Approximate values from a learned model:

Within ML-r²SCAN, orthorhombic PtSr3Ba6 (space group Cmcm) is found to have a crystal binding energy relative to isolated atoms of 2.5 eV per atom.
Within ML-r²SCAN, Cu3Zn3Al2 (space group Pmmm) is found to have a crystal binding energy relative to isolated atoms of 3.0 eV per atom.
Within ML-r²SCAN, orthorhombic Nb12As4C7Se (space group Immm) is found to have a crystal binding energy relative to isolated atoms of 6.8 eV per atom.
monoclinic Cu3Tl2Hf3CsSe9 (space group P21/m) was studied in ML-r²SCAN, where its crystal binding energy relative to isolated atoms equals 4.3 eV per atom.
orthorhombic CrZn2N3 (space group Cmc21) was studied in ML-r²SCAN, where its crystal binding energy relative to isolated atoms equals 3.8 eV per atom.
Within ML-r2SCAN+rVV10, BaY8TlInTe10 (space group P4/mbm) is found to have a crystal binding energy relative to isolated atoms of 4.7 eV per atom.
hexagonal Ti2LiSeO2 (space group P63/mmc) was studied in ML-r²SCAN, where its crystal binding energy relative to isolated atoms equals 5.4 eV per atom.
Within ML-r²SCAN, hexagonal Be2Hf (space group P63/mmc) is found to have a crystal binding energy relative to isolated atoms of 4.8 eV per atom.
Within ML-r²SCAN, MnTiRh6 (space group P4/mmm) is found to have a crystal binding energy relative to isolated atoms of 5.5 eV per atom.
Within ML-r²SCAN, ZnNb2N (space group P63/mmc) is found to have a crystal binding energy relative to isolated atoms of 5.4 eV per atom.
trigonal Bi2SrCa2 (space group P-3m1) was studied in ML-r2SCAN+rVV10, where its crystal binding energy relative to isolated atoms equals 3.3 eV per atom.
Fe4MoAs4O3 (space group P-3m1) was studied in ML-r²SCAN, where its crystal binding energy relative to isolated atoms equals 4.3 eV per atom.
Within ML-r²SCAN, Ti4BeB2 (space group P21/c) is found to have a crystal binding energy relative to isolated atoms of 5.5 eV per atom.
Within ML-r²SCAN, hexagonal InBeCH (space group P63mc) is found to have a crystal binding energy relative to isolated atoms of 3.8 eV per atom.
Within ML-r²SCAN, orthorhombic Cu4Co4KCs7Cl24 (space group Cmm2) is found to have a crystal binding energy relative to isolated atoms of 3.3 eV per atom.
Within ML-r2SCAN+rVV10, triclinic C30H36Br4Mn2N6 (space group P-1) is found to have a crystal binding energy relative to isolated atoms of 4.7 eV per atom.
Y2Cu3Ru2O9 (space group Pnma) was studied in ML-r²SCAN, where its crystal binding energy relative to isolated atoms equals 5.4 eV per atom.
Within ML-r²SCAN, monoclinic Cu7Ge (space group P21/m) is found to have a crystal binding energy relative to isolated atoms of 3.9 eV per atom.
tetragonal SnY12Fe3 (space group P4/mmm) was studied in ML-r²SCAN, where its crystal binding energy relative to isolated atoms equals 4.2 eV per atom.
Within ML-r²SCAN, tetragonal NbHfInO6 (space group P42nm) is found to have a crystal binding energy relative to isolated atoms of 6.5 eV per atom.
Within ML-r²SCAN, monoclinic Li5Mg (space group C2/m) is found to have a crystal binding energy relative to isolated atoms of 1.7 eV per atom.
Ag2HgNbOF5 (space group I4mm) was studied in ML-r²SCAN, where its crystal binding energy relative to isolated atoms equals 4.1 eV per atom.
orthorhombic Ga2Ba3S5F2 (space group P212121) was studied in ML-r²SCAN, where its crystal binding energy relative to isolated atoms equals 4.7 eV per atom.
V3W5 (space group P4/mmm) was studied in ML-r²SCAN, where its crystal binding energy relative to isolated atoms equals 6.9 eV per atom.
Ba2Sr3Pd2 (space group C2/m) was studied in ML-r²SCAN, where its crystal binding energy relative to isolated atoms equals 2.9 eV per atom.
orthorhombic CsH2Te (space group Cmcm) was studied in ML-r2SCAN+rVV10, where its crystal binding energy relative to isolated atoms equals 2.4 eV per atom.
Within ML-r²SCAN, cubic Ti3SC (space group Pm-3m) is found to have a crystal binding energy relative to isolated atoms of 5.9 eV per atom.
tetragonal Ga3Cu7Li2 (space group I4/mmm) was studied in ML-r²SCAN, where its crystal binding energy relative to isolated atoms equals 3.4 eV per atom.
rhombohedral SnCoPSe (space group R3m) was studied in ML-r2SCAN+rVV10, where its crystal binding energy relative to isolated atoms equals 3.9 eV per atom.
monoclinic Ir5Mg6 (space group C2/m) was studied in ML-r2SCAN+rVV10, where its crystal binding energy relative to isolated atoms equals 4.7 eV per atom.
Within ML-r²SCAN, monoclinic GaZn2La8 (space group C2/m) is found to have a crystal binding energy relative to isolated atoms of 3.6 eV per atom.
tetragonal Ga2Pt3W (space group P4/mmm) was studied in ML-r²SCAN, where its crystal binding energy relative to isolated atoms equals 5.6 eV per atom.